Machine-learning estimates, not calculations

Formula & Symmetry & System & Method & Remark & Result \\
\hline
wurtzite GaN & P63mc & 1NN complex of Cu at a site normally held by Ga with an extra O atom between lattice sites & ML-predicted HSE06 & shallow levels aren't counted & transition level above valence band (+1/0) 0.23 eV \\
InGaZnO4 & - & Ar_int(0), ordered crystalline & ML-estimated HSE06 & - & kinetic barrier to long-range diffusion 0.85 eV \\
3C-SiC & - & single Au atom replacing Si and Pd at a site normally held by Si side by side & ML-estimated HSE06 & - & defect-pair binding energy for Au_Si(0) + Pd_Si(+1) → Au_Si–Pd_Si(+1) 0.62 eV \\
α-Al2O3 & - & complex of sulfur replacing an oxygen atom and a V_Al vacancy & ML-predicted HSE06 & - & binding energy when E_F lies at mid-gap 1.02 eV \\
2H-MoS2 & P63/mmc & substitutional Al on the Mo site adjacent to the In_Mo substitutional defect & ML-estimated HSE06 & - & complex binding energy for total charge -3 -0.48 eV \\
polar orthorhombic HfO2 & - & single K interstitial next to the As-on-Hf substitution & estimated HSE06 & - & neutral complex dissociation energy 3.4 eV \\
bromellite (BeO) & - & Si substituting for O adjacent to an extra H atom between lattice sites & ML-estimated HSE06 & shallow levels aren't counted & ε(+7/+5) referenced to the valence band edge 0.31 eV \\
diamond cubic Si & - & Sb on Si's site next to Se on Si's site & estimated HSE06 & shallow levels aren't counted & transition level above valence band (+2/+1) 0.02 eV \\
zinc-blende ZnSe & - & nearest-neighbour configuration of a single Sn atom replacing Zn and N occupying one Se site & surrogate HSE06 & shallow levels aren't counted & depth of the +1/-1 level below the CBM 0.44 eV \\
zinc-blende SiGe & - & Mg on the Si sublattice as a nearest neighbour of the S_Si substitutional defect, an ordered alloy & ML-estimated HSE06 & - & binding energy (positive if they attract) (Mg_Si(-2) + S_Si(+2) → Mg_Si–S_Si(0)) 1.31 eV \\
wurtzite AlN & - & B-on-Al substitution next to Al occupying one N site & ML-HSE06 & shallow levels aren't counted & transition level above valence band (-1/-2) 4.75 eV \\
bixbyite In2O3 & Ia-3 & nearest-neighbor pair of a Mo_In substitution and substitutional K on the In sublattice & ML-HSE06 & - & binding energy (positive if they attract) (K_In(-2) + Mo_In(+3) → K_In–Mo_In(+1)) 2.47 eV \\
zinc-blende GaAs & - & Li_Ga substitution paired with a Li atom at an interstitial site & estimated HSE06 & - & binding energy for all-neutral constituents 1.96 eV \\
diamond-cubic Ge & Fd-3m & substitutional Fe on the Ge site as a nearest neighbour of a single Zn atom replacing Ge & ML-HSE06 & shallow levels aren't counted & position of the -1/-2 level above the VBM 0.26 eV \\
β-Si3N4 & P63/m & vacancy of N next to a vacancy of N & surrogate HSE06 & shallow levels aren't counted & energy of the +2/0 transition below the conduction band bottom 3.85 eV \\
bulk 2H-WS2 & - & interstitially diffusing Ga in charge state +3 & ML-estimated r2SCAN & - & migration barrier 1.11 eV \\
Y2O3 & - & substitutional S on the O sublattice diffusing with a O vacancy in the 0 charge state, bixbyite & ML-HSE06 & - & migration barrier 2.98 eV \\
diamond & - & nearest-neighbour configuration of a single Sc atom replacing C and the Be_C substitutional defect & ML-HSE06 & shallow levels aren't counted & ε(-1/-2) − E_V 4.97 eV \\
tetragonal ZrO2 & - & Ar_int carrying total charge 0 & ML-predicted r2SCAN & - & migration barrier 1.2 eV \\
α-quartz SiO2 & P3221 & Ca on the Si site next to Cd in place of one Si atom & surrogate HSE06 & - & binding energy evaluated at mid-gap -0.94 eV \\
Cu2O & Pn-3m & vanadium migration by the interstitial mechanism, cuprite, charge +2 & surrogate DFT-r2SCAN & - & migration barrier 0.86 eV \\
zircon-type ZrSiO4 & - & nearest-neighbor pair of Lu on the Si site and La substituting for Zr & ML-estimated HSE06 & shallow levels aren't counted & (-1/-2) level measured from the valence band maximum 1.38 eV \\
zinc-blende GaP & F-43m & single Ga interstitial in the first coordination shell of Se at a site normally held by P & surrogate HSE06 & - & binding energy (positive if they attract) (Se_P(+1) + Ga_i(+3) → Se_P–Ga_i(+4)) -1.53 eV \\
YOF & R-3m & As migration by the interstitial mechanism, rhombohedral, charge -1 & ML-predicted r2SCAN & - & migration barrier 1.16 eV \\